Values estimated by a neural network for possibly hypothetical materials (not simulated directly):

With ML-r2SCAN, we obtain for hexagonal ZrCrGa (P6̄2m, #189) an absolute value of the spin polarization at E_F of 4.2 %.
With ML-r²SCAN+rVV10 with HSE06 band edges, we obtain for a cubic RbF(100)/rhombohedral B(101̄1) heterostructure a conduction band offset of RbF with respect to B of 0.65 eV.